Approximate values from a learned model for possibly hypothetical materials:

| compound | space group | functional | static dielectric constant |
|---|---|---|---|
| Ra3Sr3Ca6Mo4N16 | C2/m | ML-r²SCAN | 16.6 |